Formula	Method	Remark	Barrier height Φ<sub>Bn</sub> [eV]
monolayer molybdenum disulfide on a palladium (110) electrode	ML-r²SCAN+rVV10 with HSE06 band edges	this method failed a lab check	0.9
monolayer TiS3 on Al(111)	ML-r²SCAN+rVV10 with HSE06 band edges	this method failed a lab check	0.2
monolayer zirconium diselenide on a rhodium ditelluride electrode	ML-r²SCAN+rVV10 with HSE06 band edges	this method failed a lab check	0.3
monolayer α-In<sub>2</sub>Se<sub>3</sub> (octahedral indium down) on a Td-WTe<sub>2</sub> electrode	ML-r²SCAN+rVV10 with HSE06 band edges	this method failed a lab check	-0.2
monolayer PbI2 on NbSe2	ML-r²SCAN+rVV10 with HSE06 band edges	this method failed a lab check	1.5
monolayer WSSe (Se side down) on Fe(100)	ML-r²SCAN+rVV10 with HSE06 band edges	this method failed a lab check	0.6
monolayer antimony telluride on a palladium (100) electrode	ML-r²SCAN+rVV10 with HSE06 band edges	this method failed a lab check	0.0
monolayer MoSSe (Se side down) on RhTe2	ML-r²SCAN+rVV10 with HSE06 band edges	this method failed a lab check	1.2
monolayer palladium diselenide on an osmium (0001) electrode	ML-r²SCAN+rVV10 with HSE06 band edges	this method failed a lab check	1.1
monolayer hafnium disulfide on a ruthenium aluminide (110) electrode	ML-r²SCAN+rVV10 with HSE06 band edges	this method failed a lab check	0.5
monolayer MoSi<sub>2</sub>N<sub>4</sub> on a thallium (0001) electrode	ML-r²SCAN+rVV10 with HSE06 band edges	this method failed a lab check	0.0
monolayer indium monoselenide on a zirconium ditelluride electrode	ML-r²SCAN+rVV10 with HSE06 band edges	this method failed a lab check	0.9
monolayer TiS3 on NbN(100)	ML-r²SCAN+rVV10 with HSE06 band edges	this method failed a lab check	0.1
monolayer tungsten diselenide on a tantalum nitride (110) electrode	ML-r²SCAN+rVV10 with HSE06 band edges	this method failed a lab check	0.5
monolayer molybdenum diselenide on a 1T-TaS<sub>2</sub> electrode	ML-r²SCAN+rVV10 with HSE06 band edges	this method failed a lab check	1.3
monolayer GaSe on Ru(10-11)	ML-r²SCAN+rVV10 with HSE06 band edges	this method failed a lab check	1.0
monolayer gallium(II) sulfide on a copper (111) electrode	ML-r²SCAN+rVV10 with HSE06 band edges	this method failed a lab check	0.6
monolayer hafnium disulfide on an aluminum (111) electrode	ML-r²SCAN+rVV10 with HSE06 band edges	this method failed a lab check	0.3
monolayer MoSSe (S side down) on a gold (111) electrode	ML-r²SCAN+rVV10 with HSE06 band edges	this method failed a lab check	0.4
monolayer bismuth oxybromide on a nickel ditelluride electrode	ML-r²SCAN+rVV10 with HSE06 band edges	this method failed a lab check	-0.2
monolayer BiOBr on Ni(111)	ML-r²SCAN+rVV10 with HSE06 band edges	this method failed a lab check	-0.5
monolayer HfSe2 on Cu3Au(111)	ML-r²SCAN+rVV10 with HSE06 band edges	this method failed a lab check	0.2
monolayer tin diselenide on a zirconium silicon telluride electrode	ML-r²SCAN+rVV10 with HSE06 band edges	this method failed a lab check	0.2
monolayer gallium telluride on an arsenic (0001) electrode	ML-r²SCAN+rVV10 with HSE06 band edges	this method failed a lab check	0.7
monolayer palladium disulfide on a magnesium (10-10) electrode	ML-r²SCAN+rVV10 with HSE06 band edges	this method failed a lab check	0.6
monolayer tin diselenide on a zirconium silicon sulfide electrode	ML-r²SCAN+rVV10 with HSE06 band edges	this method failed a lab check	0.2
monolayer MoSi<sub>2</sub>N<sub>4</sub> on a tantalum carbide (100) electrode	ML-r²SCAN+rVV10 with HSE06 band edges	this method failed a lab check	0.0
monolayer tin selenide on a titanium diselenide electrode	ML-r²SCAN+rVV10 with HSE06 band edges	this method failed a lab check	1.5
monolayer WSi<sub>2</sub>N<sub>4</sub> on a platinum (111) electrode	ML-r²SCAN+rVV10 with HSE06 band edges	this method failed a lab check	2.0
monolayer h-BN on a magnesium (10-10) electrode	ML-r²SCAN+rVV10 with HSE06 band edges	this method failed a lab check	2.2
monolayer MoSSe (Se side down) on a lead (100) electrode	ML-r²SCAN+rVV10 with HSE06 band edges	this method failed a lab check	0.6
monolayer phosphorene on a rhodium (111) electrode	ML-r²SCAN+rVV10 with HSE06 band edges	this method failed a lab check	0.5